Neural-network predictions (not calculations):

ML-r2SCAN with HSE06 band edges gives Pd on Ba's site in Ba2YSbO6 in Fm-3m (in the growth that favours it most) (remark: further charges may be stable) a defect formation energy with E_F halfway between the VBM and CBM of 2.1 eV.